Rough figures, taken from calculations and perturbed at random

Task: estimate the approximate HSE06 result for the S_O-Zn_Ga pair in β-Ga2O3 (space group C2/m) (remark: S_O–Zn_Ga(+5) can rearrange into a lower defect; S_O–Zn_Ga(+5) has rearranged away from the named sites; S_O–Zn_Ga(+5) may not be converged; the host may rearrange around S_O–Zn_Ga(+5); S_O(+4) may not be converged; the host may rearrange around S_O(+4)).
Answer: binding energy of the complex formed via S_O(+4) + Zn_Ga(+1) → S_O–Zn_Ga(+5) 3.17 eV

Task: estimate the approximate HSE06 result for an As atom occupying a Si site next to a Se atom occupying a Si site in diamond cubic Si.
Answer: binding energy for As_Si(+1) + Se_Si(0) + e⁻ → As_Si–Se_Si(0) 1.13 eV

Q: What does approximate HSE06 give for interstitial H and the H_i defect side by side in baddeleyite-type HfO2?
A: The equilibrium binding energy at the host's own trapped hole's level is -0.62 eV.

Q: What does approximate HSE06 give for the first-neighbour pair formed by the C-on-O substitution and the Ti_Al substitutional defect in corundum (Al2O3)?
A: The reaction energy gain for C_O(-2) + Ti_Al(0) → C_O–Ti_Al(-2) is 0.62 eV.

Task: estimate the approximate HSE06 result for a nearest-neighbor pair of N at an O site and substitutional Mg on the Zr sublattice in baddeleyite (ZrO2) (remark: Mg_Zr–N_O(+5) has rearranged away from the named sites; Mg_Zr–N_O(+5) may not be converged).
Answer: binding energy of the +5 complex 2.81 eV

Q: What does approximate HSE06 give for F on C's site next to P on Si's site in 4H-SiC?
A: The complex binding energy for total charge +1 is 1.46 eV.

Q: What does approximate HSE06 give for F on O's site next to La on Zr's site in HfZrO4 (space group Pc) (an ordered alloy) (remark: F_O–La_Zr(-2) has rearranged away from the named sites; the host may rearrange around F_O–La_Zr(-2))?
A: The energy lowering upon pairing, F_O(-1) + La_Zr(-1) → F_O–La_Zr(-2) is 0.31 eV.

Task: estimate the approximate HSE06 result for aluminum in place of one boron atom paired with a beryllium atom occupying a boron site in bulk hexagonal BN.
Answer: binding energy for Al_B(0) + Be_B(0) + h⁺ → Al_B–Be_B(+1) 0.54 eV